Estimates, from a fitted model

Columns: ML-estimated total thermal conductivity [W/(m K)]; ML-estimated temperature of fusion [K]
Fe₂GeS₄ (iron germanium sulfide) = 2.12 1315
SiZn2 = 8.5 991
Tb₂Te₂O₇ = 1.82 1595
BaBe₂Bi₂ = 3.86 1288
Be0.2Zn0.8Se = 5.0 1637
Al2V = 13.6 1702
Li₀.₈₄Ag₀.₁₆InSe₂ = 2.19 1120
NbAsO₅ (niobium oxide arsenate) = 5.8 1313
Hf₀.₉₇Zr₀.₀₃CoSb = 11.3 1988
Lu₃Rh₃Na₄ = 45.4 992
TeSe₂ = 1.59 628
TmNiSb₃ = 12.8 1319
Sm3Sc5O12 = 3.43 2396
Nb1.8Ta0.2O5 = 2.08 1726
Rb₂Nb₂As₂S₁₁ [P2₁/m] = 1.10 909
Ag₄OsO₄ = 1.27 1066
Lu₅AgS₈ = 2.17 1916
MnBr = 2.43 1045
CsDyF₄ = 1.73 1209
CsGd₉(Mn₂Se₉)₂ = 0.98 1644
CaMg(GeO₃)₂ = 5.4 1675
CeFe₄Si₁₂ = 7.5 1590
Sr₅Al₂O₆ [Pbam] = 2.03 1829
F₆MgZr = 5.9 1475